ML estimates for real and hypothetical materials (not calculations)

Formula; Symmetry; Case; Theory; Work function [eV]
Ti2NH; R-3m; (10-11) surface; ML-r²SCAN; 3.67
Sc3GeN; Pm-3m; (210) face; ML-r²SCAN; 3.12